Estimated by a model fitted to DFT

Ir(111) (Fm-3m)/TiB2(0001) (P6/mmm) | estimated r2SCAN+rVV10 | separation work: 6.8 J m⁻²
P6/mmm AlB2(10-11) on R-3m RbSmSe2(10-14) | estimated r2SCAN+rVV10 (remark: this method failed a lab check: work of separation) | separation work: 0.7 J m⁻²
Cr(100) (Im-3m)/AgAlS2(110) (I-42d) | estimated r2SCAN+rVV10 (remark: this method failed a lab check: work of separation) | separation work: 1.8 J m⁻²
P63/mmc Ti2GaN(0001) on Fm-3m Na2S(111) | estimated r2SCAN+rVV10 (remark: this method failed a lab check: work of separation) | separation work: 0.7 J m⁻²
Im-3m W(110) on I-42d AgGaS2(110) | estimated r2SCAN+rVV10 (remark: this method failed a lab check: work of separation) | separation work: 2.8 J m⁻²
ZnAl2O4(110) (Fd-3m)/GdScO3(001) (Pnma) | estimated r2SCAN+rVV10 | separation work: 3 J m⁻²
Ni3Sn4(20-1) (C2/m)/NaHoS2(0001) (R-3m) | estimated r2SCAN+rVV10 (remark: this method failed a lab check: work of separation) | separation work: 0.7 J m⁻²
Ni3B(010) (Pnma)/Cu6Sn5(110) (C2/c) | estimated r2SCAN+rVV10 | separation work: 3.7 J m⁻²
I41md TaP(001) on Pmc21 AlGaN2(100) [wurtzite (11-20)] | estimated r2SCAN+rVV10 (remark: this method failed a lab check: work of separation) | separation work: 3.4 J m⁻²
Zr5Si3(10-10) (P6_3/mcm)/ZrGe(110) (Pnma) | estimated r2SCAN+rVV10 | separation work: 3.7 J m⁻²
P-3m1 Ag2BaS2(0001) on Pnma BaCu2Se2(101) | estimated r2SCAN+rVV10 | separation work: 0.7 J m⁻²
VIr3(100) (Pm-3m)/BN(110) (F-43m) | estimated r2SCAN+rVV10 (remark: this method failed a lab check: work of separation) | separation work: 3.2 J m⁻²
BaNbO3(110) (Pm-3m)/SrCN2(11-20) (R-3m) | estimated r2SCAN+rVV10 (remark: this method failed a lab check: work of separation) | separation work: 1.2 J m⁻²
MgSiN2(010) (Pna2_1)/ZnGeN2(010) (Pna2_1) | estimated r2SCAN+rVV10 | separation work: 4.3 J m⁻²
CrB(111) (Cmcm)/WN(10-10) (P-6m2) | estimated r2SCAN+rVV10 | separation work: 2.3 J m⁻²
Pnnm PtGe2(010) on C2/c CaGa4O7(100) | estimated r2SCAN+rVV10 (remark: this method failed a lab check: work of separation) | separation work: 1.5 J m⁻²
Pnnm PtGe2(110) on P63/mmc Hf(0001) | estimated r2SCAN+rVV10 | separation work: 3.4 J m⁻²
P4/nmm SrHCl(001) on P-4m2 AlInP2(001) [zincblende (100)] | estimated r2SCAN+rVV10 | separation work: 0.5 J m⁻²
Al(001)/ilmenite-structured MgTiO3(10−14) interface | estimated r2SCAN+rVV10 (remark: this method failed a lab check: a work of adhesion's change between two substrates) | ideal work of separation (W_sep): 1 J m⁻²
VP(10-10) (P6_3/mmc)/LaPd3(110) (Pm-3m) | estimated r2SCAN+rVV10 | separation work: 2.8 J m⁻²
FeCo(110) (Pm-3m)/AlPO4(0001) (P3_121) | estimated r2SCAN+rVV10 (remark: this method failed a lab check: work of separation) | separation work: 1.4 J m⁻²
Cmcm Pd3Te2(010) on P21/m Y2S3(10-1) | estimated r2SCAN+rVV10 (remark: this method failed a lab check: work of separation) | separation work: 0.9 J m⁻²
Mo5Ge3(110) (I4/mcm)/BaSi2O5(100) (Pnma) | estimated r2SCAN+rVV10 (remark: this method failed a lab check: work of separation) | separation work: 0.4 J m⁻²
CdO(100) (Fm-3m)/MoSe2(0001) (P6_3/mmc) | estimated r2SCAN+rVV10 | separation work: 0.5 J m⁻²
TaN(10-10) (P-6m2)/Ca4As2O(001) (I4/mmm) | estimated r2SCAN+rVV10 (remark: this method failed a lab check: work of separation) | separation work: 0.9 J m⁻²
Pnma TiSi(210) on R-3m LiPb(10-11) | estimated r2SCAN+rVV10 | separation work: 1.3 J m⁻²
TaP(103) (I4_1md)/Co2AlSi2(0001) (P-3m1) | estimated r2SCAN+rVV10 | separation work: 2.3 J m⁻²
SrAg5(10-10) (P6/mmm)/Sm(0001) (P6_3/mmc) | estimated r2SCAN+rVV10 | separation work: 2.1 J m⁻²
Pm-3m YPt3(110) on P63/mcm Sc5Si3(10-10) | estimated r2SCAN+rVV10 | separation work: 5 J m⁻²
CuGaS2(101) (I-42d)/PrCuS2(001) (P2_1/c) | estimated r2SCAN+rVV10 | separation work: 0.7 J m⁻²
Cu(110) (Fm-3m)/La2GeI2(0001) (R-3m) | estimated r2SCAN+rVV10 (remark: this method failed a lab check: work of separation) | separation work: 0.6 J m⁻²
Al(111) (Fm-3m)/Ni3B(010) (Pnma) | estimated r2SCAN+rVV10 | separation work: 4.6 J m⁻²